Rough figures, taken from calculations and perturbed at random

Compound & Symmetry & Case & Functional & Remark & Result \\
\hline
hexagonal La2O3 & P-3m1 & F_O substitution next to a Sr atom occupying a La site & approximate HSE06 & - & binding energy (positive if they attract) (F_O(-1) + Sr_La(-1) → F_O–Sr_La(-2)) -0.03 eV \\
monoclinic ZrO2 & - & Ca on Zr's site next to N on O's site & approximate HSE06 & Ca_Zr–N_O(+5) may not be converged & location of ε(+5/+3) above the valence band edge 0.6 eV \\